To the reader: each result here is what a machine-learned model estimates the named functional would give, not a calculation or measurement. Some random noise has been added.

Within the ML-predicted r²SCAN approximation, the segregation energy (negative when the best interface site is more stable than a site inside the semiconductor) for a single Bi atom replacing Si placed at the SrSi-on-Si (110) interface (remark: an idealized interface) takes the value -1.66 eV.
Evaluating the solute segregation energy (energy with the dopant at its preferred interface site less that with it in the semiconductor) for Pt3In on Si (100) with Al occupying one Si site at the interface (remark: an idealized interface) with ML-predicted r²SCAN gives about -1.66 eV.
For the Cl interstitial at the plane of contact between LaRu2 (relaxed from COD 1523459) and Ge (100) (remark: an idealized interface), the ML-predicted r²SCAN segregation energy (minimum dopant energy over interface sites minus its energy within the semiconductor) is -4.6 eV.
ML-predicted r²SCAN | one F atom in an interstitial position at the Ni3Sn4 (relaxed from COD 2106093)/Si (100) interface (remark: an idealized interface) | bulk-to-interface segregation energy | -2.0 eV
The ML-predicted r²SCAN number for the segregation energy of Sn on the Si sublattice at the interface that SiGe (100) forms with Ag (remark: an idealized interface) is about -0.32 eV.
Method: ML-predicted r²SCAN; property: bulk-to-interface transfer energy (dopant energy at the best interface site minus that in the semiconductor); structure: the Sb-on-Si substitution at the interface of SrGe on Si (110) (remark: an idealized interface); value: -1.6 eV.
Based on ML-predicted r²SCAN, the segregation energy (energy change on moving the dopant from inside the semiconductor to its most stable interface site) for Se substituting for Si at the interface of CaGe2 on Si (111) (remark: an idealized interface) is estimated at -2.0 eV.
For interstitial Nb at the interface between Sc and Ge (110) (remark: an idealized interface), the ML-predicted r²SCAN interface segregation energy (referenced to the dopant inside the semiconductor, negative if the best interface site attracts it) is about -2.2 eV.
The ML-predicted r²SCAN functional places the best-site segregation energy for the VN/Si (100) heterointerface hosting substitutional Ge (remark: an idealized interface) at -0.1 eV.
[ML-predicted r²SCAN] The interface segregation energy (lowest-energy interface site minus semiconductor bulk site) for the B_i defect sitting between the Au3Zn film and the Si (111) surface (remark: an idealized interface) is -2.1 eV.
For the solute segregation energy (energy with the dopant at its preferred interface site less that with it in the semiconductor) of the Ti2Cu3/Si (100) interface with the Cr_i defect (remark: an idealized interface), ML-predicted r²SCAN yields -3.5 eV.
For a system consisting of one vanadium atom in an interstitial position located at the Si (110)/Mo boundary (remark: an idealized interface), the ML-predicted r²SCAN segregation energy (dopant energy at the best interface site minus that inside the semiconductor) is -2.6 eV.
Q: What is the ML-predicted r²SCAN minimum segregation energy (interface minus semiconductor interior, at the most favourable site) for S on the Si sublattice at the junction of PdGa and Si (111) (remark: an idealized interface)? A: about -2.4 eV.
ML-predicted r²SCAN | Bi occupying one Si site at the plane of contact between ZrW2 and Si (100) (remark: an idealized interface) | best-site segregation energy (interface minus semiconductor interior) | -1.6 eV
Note on an interstitial B atom located at the SiGe (100)/Ga (α-gallium) boundary (remark: an idealized interface): bulk-to-interface transfer energy (dopant energy at the best interface site minus that in the semiconductor) with ML-predicted r²SCAN is -3.5 eV.
The segregation energy per dopant atom that ML-predicted r²SCAN assigns to La on Si (111) with substitutional Sn on the Si site at the interface (remark: an idealized interface) is -0.2 eV.
